| Formula | Theory | Remark | Valence offset (film less substrate) [eV] |
|---|---|---|---|
| Pbcn MgNb2O6 (100)/Pmc21 AlGaN2 (100) [wurtzite (11-20)] interface, fit 3 | ML-r2SCAN+rVV10 with HSE06 band edges | - | -2.3 |
| Fm-3m PbSe (111)/P63/mmc InSe (0001) interface | ML-r2SCAN+rVV10 with HSE06 band edges | - | 1.4 |
| R-3m RbTmO2(0001) on P212121 BaSiO3(001) | ML-r2SCAN+rVV10 with HSE06 band edges | 4f levels left out | 4.0 |
| P4/nmm ThOS (001)/F-43m InP (100) interface | ML-r2SCAN+rVV10 with HSE06 band edges | - | -1.5 |